Machine-learning estimates, not calculations

surrogate HSE06 run on β-Ga2O3, chlorine-for-oxygen substitution complexed with interstitial vanadium finished: E_bind (energy released on pairing) for neutral defects = 0.04 eV